# Neural-network predictions (not calculations)

1. monolayer phosphorene on Sc(0001): ML-r2SCAN+rVV10 unrelaxed interfacial cleavage energy 4.81 J/m2
2. AgMg(110) on ZrSiO4(100) (zircon structure): ML-r2SCAN+rVV10 with HSE06 band edges n-type Schottky barrier 1.40 eV
3. Cr4LuYO15 (P-1), neutral vacant chromium site, Cr-rich chemical potentials: ML-r²SCAN defect formation enthalpy ΔH_f 9.88 eV
4. Li in Al at 550 K: ML-r²SCAN Gibbs energy of GB segregation -0.22 eV
5. non-crystalline Co76Cu10Ca8Ta6: ML-r²SCAN (remark: a learned potential made the glass) gravimetric density 8.38 g/cm^3
6. Be2HfC2(10-10) slab (P-3m1): ML-GGA-PBEsol E_vac − E_F 3.38 eV
7. Ga8Al4As3P9 (Pnnm): ML-r²SCAN shear modulus G 52 GPa
8. amorphous Si92Al8 oxynitride with 35% N: ML-r²SCAN (remark: a learned potential made the glass) formation energy per atom -2.16 eV per atom
9. In2V6Hf15AsO50 (P-6m2): ML-r²SCAN direction-averaged coefficient of linear thermal expansion (CLTE) at 300 K 5.7 ppm/K
10. amorphous Sb oxynitride with 24% N: ML-HSE (remark: a learned potential made the glass) estimated bandgap energy with band tails included 2.65 eV
11. In2PtRh3Sb2(0 0 1) slab (P2/m): ML-RPBE DFT (RPBE) adsorption energy for N* 1.49 eV
12. Y7LaO12 (I212121): ML-r²SCAN shear modulus G 62 GPa
13. ReSnCl6 (P-3): ML-r2SCAN+rVV10 electron effective mass 6.1 m0
14. Au2Ca4N (P21/m): ML-r²SCAN intraband plasma frequency 2.45 eV
15. Mn2GeTe2F2 (P-4m2): ML-r²SCAN formation energy from the elements -1.21 eV per atom
16. ThCoSi2 (Cmcm): ML-r2SCAN, quasi-harmonic to first order r²SCAN orientation-averaged coefficient of linear thermal expansion at 300 K 8.6 ppm/K
17. IBr7(1 0 2) slab (Pnma), from the bulk band edges: ML-HSE ionization potential 6.95 eV
18. Ru (ruthenium) (I-43m), dilute-limit Cu incorporation: ML-r²SCAN solution energy relative to the elemental solute 0.78 eV
19. Ir2BaP4 (I4/mmm): ML-r²SCAN shear modulus G 66 GPa
20. Ba4OsNi (P2/m): ML-r2SCAN+rVV10 estimated bandgap energy 0.00 eV
21. Y3Co4AgRh4 (Fm-3m): ML-r²SCAN intraband plasma frequency 3.21 eV
22. NbTi (Pm-3m): ML-r²SCAN intraband plasma frequency 6.36 eV
23. Ni3Mg7O10 (Fdd2): ML-r²SCAN valence-band hole effective mass 4.0 m0
24. K7TeVO8 (P21): ML-r²SCAN electron effective mass 4.2 m0